Estimates from a network trained on simulations for possibly hypothetical materials (not calculations):

- MoP (10-10) on a CuPN2 (101) substrate: ML-r2SCAN+rVV10 with HSE06 band edges (remark: this method failed a lab check) Ec − EF at the interface 1.92 eV
- Pm-3m SrTl(100) on F-43m YNiSb(110): ML-r2SCAN+rVV10 with HSE06 band edges (remark: this method failed a lab check) Ec − EF at the interface 0.23 eV
- Ti3SiC2 (0001) on a MnPS3 (001) substrate: ML-r2SCAN+rVV10 with HSE06 band edges (remark: this method failed a lab check) Ec − EF at the interface 1.37 eV
- YGa2 (0001) on a ferroelectric orthorhombic ZrO2 (100) substrate: ML-r2SCAN+rVV10 with HSE06 band edges (remark: this method failed a lab check) Ec − EF at the interface 0.80 eV
- I41md TaAs(103) on Fd-3m MgAl2O4(110): ML-r2SCAN+rVV10 with HSE06 band edges (remark: this method failed a lab check) Ec − EF at the interface 3.33 eV
- PrPt2 (111) on a Sn2S3 (101) substrate: ML-r2SCAN+rVV10 with HSE06 band edges (remark: this method failed a lab check; 4f levels left out) Ec − EF at the interface 0.39 eV
- HoHg (110) on a BeF2 (10-11) substrate: ML-r2SCAN+rVV10 with HSE06 band edges (remark: this method failed a lab check; 4f levels left out) Ec − EF at the interface 2.81 eV
- Hf (0001) on an Ag3PS4 (100) substrate: ML-r2SCAN+rVV10 with HSE06 band edges (remark: this method failed a lab check) Ec − EF at the interface 1.11 eV
- Fm-3m TiC(100) on Fm-3m SrS(100): ML-r2SCAN+rVV10 with HSE06 band edges (remark: this method failed a lab check) Ec − EF at the interface 1.93 eV
- Dy (10-10) on a RuGe (100) substrate: ML-r2SCAN+rVV10 with HSE06 band edges (remark: this method failed a lab check; 4f levels left out) Ec − EF at the interface 0.34 eV
- NdZn (110) on a SrZnF4 (001) substrate: ML-r2SCAN+rVV10 with HSE06 band edges (remark: this method failed a lab check; 4f levels left out) Ec − EF at the interface 0.95 eV
- Pm-3m LaZn(110) on C2/c SrAl4O7(110): ML-r2SCAN+rVV10 with HSE06 band edges (remark: this method failed a lab check) Ec − EF at the interface 0.95 eV
- Ta (100) on a hexagonal GaN (10-10) substrate: ML-r2SCAN+rVV10 with HSE06 band edges (remark: this method failed a lab check) Ec − EF at the interface 0.83 eV
- Mg (0001) on a Bi2O3 (010) substrate: ML-r2SCAN+rVV10 with HSE06 band edges (remark: this method failed a lab check) Ec − EF at the interface 0.67 eV
- Nb (110) on a ZnSiAs2 (110) substrate: ML-r2SCAN+rVV10 with HSE06 band edges (remark: this method failed a lab check) Ec − EF at the interface 0.81 eV
- AuSn (10-10) on a BeO (10-10) substrate: ML-r2SCAN+rVV10 with HSE06 band edges (remark: this method failed a lab check) Ec − EF at the interface 5.11 eV
- Im-3m Nb(110) on P-4m2 InGaAs2(100) [zincblende (110)]: ML-r2SCAN+rVV10 with HSE06 band edges (remark: this method failed a lab check) Ec − EF at the interface -0.12 eV
- Nb2Se (001) on a KI (100) substrate: ML-r2SCAN+rVV10 with HSE06 band edges (remark: this method failed a lab check) Ec − EF at the interface 1.83 eV
- ErSb (100) on a MgV2O6 (001) substrate: ML-r2SCAN+rVV10 with HSE06 band edges (remark: this method failed a lab check; 4f levels left out) Ec − EF at the interface 0.51 eV
- Co2FeAl (100) on a cubic ZnS (100) substrate: ML-r2SCAN+rVV10 with HSE06 band edges (remark: this method failed a lab check) Ec − EF at the interface 1.81 eV
- CoPt (101) on a RbO (011) substrate: ML-r2SCAN+rVV10 with HSE06 band edges (remark: this method failed a lab check) Ec − EF at the interface 2.66 eV
- YPd3 (110) on an YNiBi (110) substrate: ML-r2SCAN+rVV10 with HSE06 band edges (remark: this method failed a lab check) Ec − EF at the interface 0.30 eV
- Fm-3m Ag(110) on P-3m1 CaMg2As2(0001): ML-r2SCAN+rVV10 with HSE06 band edges (remark: this method failed a lab check) Ec − EF at the interface 1.04 eV
- MoSi2 (110) on an AlInN2 (100) [wurtzite (11-20)] substrate: ML-r2SCAN+rVV10 with HSE06 band edges (remark: this method failed a lab check) Ec − EF at the interface 0.37 eV
- Fm-3m Ir(110) on R-3m LaSb5O12(10-11): ML-r2SCAN+rVV10 with HSE06 band edges (remark: this method failed a lab check) Ec − EF at the interface 1.77 eV
- Ni3Sn4 (100) on a BaO2 (001) substrate, fit 2: ML-r2SCAN+rVV10 with HSE06 band edges (remark: this method failed a lab check) Ec − EF at the interface 2.16 eV
- Pt2B (0001) on a La2O2S (0001) substrate: ML-r2SCAN+rVV10 with HSE06 band edges (remark: this method failed a lab check) Ec − EF at the interface 1.95 eV
- LaRh2 (110) on an InAs (110) substrate: ML-r2SCAN+rVV10 with HSE06 band edges (remark: this method failed a lab check) Ec − EF at the interface -0.29 eV
- PdSi (111) on a BeTe (110) substrate: ML-r2SCAN+rVV10 with HSE06 band edges (remark: this method failed a lab check) Ec − EF at the interface 1.64 eV
- LiTl (110) on a Lu2O3 (100) substrate: ML-r2SCAN+rVV10 with HSE06 band edges (remark: this method failed a lab check) Ec − EF at the interface 1.57 eV
- MoP (10-11) on an Al2TiO5 (010) substrate: ML-r2SCAN+rVV10 with HSE06 band edges (remark: this method failed a lab check) Ec − EF at the interface 0.66 eV
- monoclinic MoO2 (010) on a FeF2 (001) substrate: ML-r2SCAN+rVV10 with HSE06 band edges (remark: this method failed a lab check) Ec − EF at the interface 1.99 eV